ML estimates for real and hypothetical materials (not first-principles results):

We ran ML-r2SCAN+rVV10 on Pt (111)/PdS₂ monolayer and found that its unrelaxed work of separation is 1.5 J/m².
We ran ML-DFT (PBEsol) on cubic TaC [Fm-3m] and found that its phonon-limited resistivity at 300 K is 14 μΩ cm.
We ran ML-r2SCAN+U on cubic Eu₂Fe₅Ge₂O₁₄ [I-43m] and found that its mean electron mass is 11 m_e.
We ran ML-r2SCAN meta-GGA on orthorhombic Ti₁₀Cr₃Ga₃Ni [Pmmm] and found that its plasma frequency is 1.9 eV.
When Mn₃Cr₂Si₃O₁₂ garnet (300 K) is calculated with ML-r2SCAN+U, the isotopically pure lattice thermal conductivity is 3.2 W/(m K).
We ran ML-r2SCAN with HSE06's shift on amorphous Hf47La28Si14Zr11 oxide (remark: a learned potential made the glass; this method failed a lab check) and found that its estimated Tauc gap is 5.5 eV.
When the (010) face of monoclinic BaGeO₂(OH)₂ [Cc] is calculated with ML-r2SCAN meta-GGA, the ionization energy is 5.9 eV.
We ran ML-HSE06 hybrid DFT on monoclinic CsRb₂ZnF₆ [P2₁/c] and found that its estimated band gap is 0.6 eV.
When the tetragonal Ba₂TiSi₂O₈ (100)/tetragonal Rb₂HgO₂ (001) interface, fit 2 is calculated with ML-r2SCAN+rVV10 with HSE06 band edges, the valence offset (film less substrate) is -2.3 eV.
When a-Si-Lu-B-O-N (cation ratio Si:Lu:B = 87:9:4, N/(N+O) = 0.72) is calculated with ML-r2SCAN+rVV10 (remark: a learned potential made the glass), the Young's modulus is 189 GPa.
We ran ML-r2SCAN meta-GGA on a neutral N vacancy (Vac_N) in orthorhombic Nb₂VN₅ [Cmcm] (N-rich conditions) and found that its defect formation energy is 0.5 eV.
We ran ML-r2SCAN meta-GGA on cubic Fe₃Ge [Pm-3n] and found that its mean linear thermal expansion at 300 K is 13 ppm/K.
When Se migration by the interstitial mechanism in Mg4Te3Se [P-43m] (path: the easiest) is calculated with ML-r2SCAN+rVV10 on a learned potential's paths, the migration barrier is 0.6 eV.
We ran ML-HSE06 hybrid DFT on the (103) face of orthorhombic ordered MgSe₀.₈Te₀.₂ [Immm] (from the bulk band edges) and found that its ionization energy is 5.0 eV.
When the (211) face of cubic W₂FTc [Fm-3m] is calculated with ML-DFT (PBEsol), the surface energy is 1.7 J/m2.
We ran ML-r2SCAN meta-GGA on Ru at infinite dilution in cubic Ir [Fm-3m] and found that its heat of solution from its element is -0.2 eV.
We ran ML-r2SCAN meta-GGA on Ba3La3Nb6C17 [C2/m] and found that its shear modulus is 57 GPa.
When a Cu-on-Hg antisite (CuHg) in tetragonal CuHg₂GaSe₄ [I-4] (optimal growth conditions for forming the defect) is calculated with ML-r2SCAN with HSE06 band edges (remark: further charges may be stable), the formation energy with Fermi level in mid gap is 0.3 eV.
We ran ML-HSE06 + SOC on AlAs0.25Sb0.75/GaSb on AlAs0.375Sb0.625(001) (remark: this method failed a lab check) and found that its electron barrier from the first layer into the second is -0.1 eV.
When a neutral Ag vacancy (VAg) in monoclinic Ag₂GaSn [P2₁/m] (Ag-rich conditions) is calculated with ML-r2SCAN meta-GGA, the defect formation energy is 0.3 eV.
When Ca-site Bi (BiCa) in monoclinic CaAgHgZnO₄ [P2/m] is calculated with an ML model of the study of a defect (r2SCAN, against HSE06's band edges, with one trapped carrier's self-interaction removed) (remark: further charges may be stable), the defect's formation energy in mid-gap, under the growth that favours it is 0.3 eV.
We ran ML-r2SCAN meta-GGA on the (210) surface of Cr3Si [Pm-3n] and found that its work function is 4.4 eV.
When a-SiBZnOx (Si:B:Zn = 75:18:7) is calculated with ML-r2SCAN with HSE06's shift (remark: a learned potential made the glass; this method failed a lab check), the estimated Tauc gap is 6.7 eV.
We ran ML-r2SCAN with hybrid band edges on amorphous Al0.5Y0.5O1.29N0.14 on InSb (remark: a learned potential made the glass; this method failed a lab check) and found that its electron barrier is 3.1 eV.